Surrogate-model predictions

Formula	Method	Remark	Result
Pt3Sn(111) on TiO2(001) (anatase structure)	surrogate r²SCAN+rVV10	this method failed a lab check: a work of adhesion's change between two substrates	separation work 0.89 J/m²
R-3m strontium nitride iodide (10-14) covered by P-3m1 platinum diselenide (0001)	surrogate r²SCAN+rVV10	this method failed a lab check: work of separation	ideal work of separation (W_sep) 0.47 J/m²
F-43m aluminum phosphide (110) covered by P6₃/mmc yttrium fluorosulfide (10-10)	surrogate r²SCAN+rVV10	-	ideal work of separation (W_sep) 0.94 J/m²
Pm-3m VIr3(110) on P-3m1 TiTe2(0001)	surrogate r²SCAN+rVV10	-	ideal work of separation (W_sep) 1.89 J/m²
Pbca hafnium oxide (010) covered by Pnma titanium monosilicide (210)	surrogate r²SCAN+rVV10	this method failed a lab check: work of separation	ideal work of separation (W_sep) 1.85 J/m²
Fm-3m platinum(110) covered by Pm-3m ErMg(100)	surrogate r²SCAN+rVV10	-	ideal work of separation (W_sep) 5.49 J/m²
I4/m digallium pentatelluride (100) covered by R-3m KSmS₂(0001)	surrogate r²SCAN+rVV10	-	ideal work of separation (W_sep) 0.31 J/m²
I4/mmm titanium trialuminide (101) covered by Pm-3m TmTl(111)	surrogate r²SCAN+rVV10	-	ideal work of separation (W_sep) 2.47 J/m²
P63/mmc PdTe(0001) on Pm-3n Nb3Ge(111)	surrogate r²SCAN+rVV10	-	ideal work of separation (W_sep) 3.46 J/m²
Cmcm titanium disilicide (010) covered by I4/m Ti₅Te₄(110)	surrogate r²SCAN+rVV10	-	ideal work of separation (W_sep) 1.98 J/m²
I4/mcm Ir3Si(001) on Fm-3m DyH2(110)	surrogate r²SCAN+rVV10	-	ideal work of separation (W_sep) 3.39 J/m²
Fm-3m lead(111) covered by Pnma Pt₂Ge₃(100)	surrogate r²SCAN+rVV10	-	ideal work of separation (W_sep) 1.95 J/m²
P4/mbm Mo3B2(201) on R-3m CuAlO2(01-12)	surrogate r²SCAN+rVV10	this method failed a lab check: work of separation	ideal work of separation (W_sep) 1.55 J/m²
Pm-3m LuMg(110) on R-3m MgB9N(10-11)	surrogate r²SCAN+rVV10	this method failed a lab check: work of separation	ideal work of separation (W_sep) 3.5 J/m²
P-3m1 dititanium oxide (10-10) covered by Pm-3m praseodymium hexaboride (111)	surrogate r²SCAN+rVV10	-	ideal work of separation (W_sep) 4.2 J/m²
barium(110) on a TiAl-terminated Ti₃AlN(111) (antiperovskite type) substrate	surrogate r²SCAN+rVV10	this method has passed no lab check, and failed one on pairs that react	separation work 1.73 J/m²
P-6m2 tungsten carbide (11-20) covered by Pm-3m BaMoO₃(100)	surrogate r²SCAN+rVV10	-	ideal work of separation (W_sep) 3.34 J/m²
Fm-3m thallium hexachloroplatinate (111) covered by P-6m2 indium monoselenide (0001)	surrogate r²SCAN+rVV10	-	ideal work of separation (W_sep) 0.26 J/m²
Pb(001) on Si-ended V3Si(111) (A15 structure)	surrogate r²SCAN+rVV10	this method has passed no lab check, and failed one on pairs that react	separation work 1.78 J/m²
P6₃/mmc molybdenum ditelluride (0001) covered by Pmc2₁ AlGaN₂(110) [wurtzite (10-10)]	surrogate r²SCAN+rVV10	-	ideal work of separation (W_sep) 0.49 J/m²
nickel(111) on a niobium pentoxide (100) (B-type pentoxide type) substrate	surrogate r²SCAN+rVV10	this method failed a lab check: a work of adhesion's change between two substrates	separation work 1.33 J/m²
P-62m CaAgP(0001) covered by P6₃mc indium nitride (0001)A	surrogate r²SCAN+rVV10	-	ideal work of separation (W_sep) 2.04 J/m²
P4/mmm potassium tetrachloropalladate(II) (111) covered by P4mm barium titanate (100)	surrogate r²SCAN+rVV10	-	ideal work of separation (W_sep) 0.37 J/m²
vanadium(110) on a Sr-terminated strontium zirconate (101) (orthorhombic perovskite type) substrate	surrogate r²SCAN+rVV10	this method failed a lab check: a work of adhesion's change between two substrates	separation work 1.71 J/m²
C2/c strontium metasilicate (10-1) covered by Pnma bismuth trifluoride (100)	surrogate r²SCAN+rVV10	-	ideal work of separation (W_sep) 1.01 J/m²
Pnma YCuS₂(100) covered by I-42d magnesium germanium arsenide (001)	surrogate r²SCAN+rVV10	-	ideal work of separation (W_sep) 0.96 J/m²
I4₁/amd titanium dioxide (112) covered by Pm-3m Sr₃BiN(100)	surrogate r²SCAN+rVV10	-	ideal work of separation (W_sep) 1.54 J/m²
Ni(001) on OsO2(101) (rutile structure)	surrogate r²SCAN+rVV10	this method has passed no lab check, and failed one on pairs that react	separation work 3.11 J/m²
gallium(010) on a calcium carbonate (10−14) (calcite type) substrate	surrogate r²SCAN+rVV10	this method failed a lab check: a work of adhesion's change between two substrates	separation work 0.48 J/m²
P-6m2 molybdenum phosphide (0001) covered by Pm-3m MgAg(110)	surrogate r²SCAN+rVV10	-	ideal work of separation (W_sep) 3.03 J/m²
R-3m Ge₄As₂Te₇(0001) covered by P6₃/mmc scandium monotelluride (10-10)	surrogate r²SCAN+rVV10	this method failed a lab check: work of separation	ideal work of separation (W_sep) 0.32 J/m²
P6₃/mmc tantalum disulfide (0001) covered by P6₃/m Nb₃Se₄(11-20)	surrogate r²SCAN+rVV10	-	ideal work of separation (W_sep) 0.42 J/m²